Compound, Functional, Remark, E_c(AlAs) - E_c(In0.25Al0.5Ga0.25N) [eV]
In0.25Al0.5Ga0.25N/AlAs on GaN(0001), ML-HSE06 + SOC, this method failed a lab check, 0.3